Within ML-r²SCAN, rhombohedral Rb3In3PuO8 in R-3m is found to have a hole effective mass mh* of 8.5 m_e.

Ag2SiS2Se in Cmc21 was studied in ML-r2SCAN+rVV10, without spin-orbit coupling, averaged at 300 K, over all directions, where its average hole effective mass equals 1.46 m_e.

orthorhombic Ra2UO3N in Immm was studied in ML-r²SCAN, where its hole effective mass mh* equals 12.6 m_e.

orthorhombic CsKSbF5 in Cmcm was studied in ML-r2SCAN+rVV10, where its hole effective mass mh* equals 10.2 m_e.

Within ML-r2SCAN+rVV10, monoclinic Sr7CaBi4At4 in Cm is found to have a hole effective mass mh* of 0.90 m_e.

CsBS6 in Pmn21 was studied in ML-HSE06 with spin-orbit coupling where it matters, averaged at 300 K, over all directions, where its average hole effective mass (HSE06) equals 4.3 m_e.

monoclinic Sr3Ga2Ge4O14 in C2/m was studied in ML-r²SCAN, where its hole effective mass mh* equals 5.3 m_e.

triclinic C14H18Cl2S2O2 in P-1 was studied in ML-r2SCAN+rVV10, where its hole effective mass mh* equals 7.6 m_e.

Within ML-r²SCAN, tetragonal BaZn2Hf2O7 in I4/mmm is found to have a hole effective mass mh* of 1.32 m_e.

rhombohedral Sr9Sn11Ge2S32 in R32 was studied in ML-r2SCAN+rVV10, where its hole effective mass mh* equals 5.4 m_e.

Within ML-r²SCAN, cubic BaErAgS3 in Im-3 is found to have a hole effective mass mh* of 0.89 m_e.

monoclinic CsIn(HVO4)2 in P2_1/c was studied in ML-r²SCAN, where its hole effective mass mh* equals 7.6 m_e.

Within ML-r2SCAN+rVV10, orthorhombic K2Li2TiTe4 in C222 is found to have a hole effective mass mh* of 0.76 m_e.

Within ML-r2SCAN, without spin-orbit coupling, averaged at 300 K, over all directions, orthorhombic ScCrS3 in Pnma is found to have an average hole effective mass of 1.05 m_e.

triclinic Rh2Cd3H12 in P1 was studied in ML-r²SCAN, where its hole effective mass mh* equals 0.95 m_e.

monoclinic HgSe2S4 in C2 was studied in ML-r²SCAN, where its hole effective mass mh* equals 1.15 m_e.

Within ML-r²SCAN, cubic ZrTa2O7 in Pa-3 is found to have a hole effective mass mh* of 6.2 m_e.

CsCrP2Se6S in C2 was studied in ML-r2SCAN+rVV10, where its hole effective mass mh* equals 3.03 m_e.

Within ML-r2SCAN+rVV10, triclinic C13H8ClF2NO in P-1 is found to have a hole effective mass mh* of 8.6 m_e.

Within ML-r²SCAN, monoclinic ScAlTiO5 in Cc is found to have a hole effective mass mh* of 2.95 m_e.

Within ML-r2SCAN+U, triclinic Sc4Mn3Co3Si6O24 in P1 is found to have a hole effective mass mh* of 18.2 m_e.

Within ML-r²SCAN, orthorhombic Cs2MoO2F4 in Cmc2_1 is found to have a hole effective mass mh* of 20.5 m_e.

Within ML-r²SCAN, tetragonal AlGeVO6 in P4_2nm is found to have a hole effective mass mh* of 1.63 m_e.

Within ML-r²SCAN, cubic Tc4Te6N12C in I-43m is found to have a hole effective mass mh* of 3.5 m_e.

trigonal CsInSnF6 in P312 was studied in ML-r²SCAN, where its hole effective mass mh* equals 8.5 m_e.

monoclinic K2Ba3Ag4Te6 in P2_1/c was studied in ML-r2SCAN+rVV10, where its hole effective mass mh* equals 0.63 m_e.

triclinic SiTe8Se7O32 in P1 was studied in ML-r²SCAN, where its hole effective mass mh* equals 5.3 m_e.

Within ML-r2SCAN+rVV10, AgAuSiSe3 in Cc is found to have a hole effective mass mh* of 0.96 m_e.

Within ML-r²SCAN, monoclinic Sr3Ca2Si4Hg3O16 in C2/m is found to have a hole effective mass mh* of 2.94 m_e.

Within an ML model of a calculation of effective masses (r2SCAN on HSE06's structure, without spin-orbit coupling), orthorhombic Ag2CdGeO4 in Pmn2_1 is found to have an average hole effective mass of 2.17 m_e.

Within ML-r2SCAN+rVV10, monoclinic Li2Ca5PbCl14 in C2/m is found to have a hole effective mass mh* of 4.8 m_e.

Within ML-r²SCAN, monoclinic Sr3Bi2(PO4)4 in C2/c is found to have a hole effective mass mh* of 7.2 m_e.